Surrogate-model predictions for real and hypothetical materials.

ML-HSE06 predicts that As<sub>36</sub>Sb<sub>5</sub>Se<sub>28</sub>Te<sub>31</sub> glass (remark: a learned potential made the glass) has a predicted bandgap energy with band tails omitted of 1.6 eV.